Estimates from a network trained on simulations

[ML-r2SCAN+rVV10 with HSE06 band edges] WSi2 (101) [I4/mmm]/Na2Se (111) [Fm-3m] (remark: this method failed a lab check): electron barrier height = 1.64 eV
[ML-r2SCAN+rVV10 with HSE06 band edges] NbTe2 (20-1) [C2/m]/BeTe (110) [F-43m] (remark: this method failed a lab check): electron barrier height = 1.75 eV